- amorphous Ga-Ge-Sb (24 at.% Ge and 23 at.% Sb, balance Ga): an ML model of a learned potential density (d) 5.1 g/cc
- amorphous Ta51As49 oxide: an ML model of a learned potential density (d) 5.2 g/cc
- amorphous As87La13 oxide: an ML model of a learned potential density (d) 3.9 g/cc
- amorphous Se-Sb-Te (32 at.% Sb and 12 at.% Te, balance Se): an ML model of a learned potential density (d) 5.3 g/cc
- amorphous Te-Se (43 at.% Se, balance Te): an ML model of a learned potential density (d) 5.2 g/cc
- amorphous S-Sb-Si (6 at.% Sb and 6 at.% Si, balance S): an ML model of a learned potential density (d) 2.2 g/cc
- amorphous Se-Si-As (8 at.% Si and 6 at.% As, balance Se): an ML model of a learned potential density (d) 3.9 g/cc
- amorphous Si15.4Ta12.6Sc7O48.7N16.2: an ML model of a learned potential density (d) 4.9 g/cc
- amorphous silicon magnesium tantalum oxide (Si0.5Mg0.35Ta0.15O1.725): an ML model of a learned potential density (d) 3.5 g/cc
- amorphous As-S-Ge (45 at.% S and 3 at.% Ge, balance As): an ML model of a learned potential density (d) 3.3 g/cc
- amorphous Si56Sr38Al6 oxide: an ML model of a learned potential density (d) 3.3 g/cc
- amorphous As28Ge12S50Se10: an ML model of a learned potential density (d) 3.1 g/cc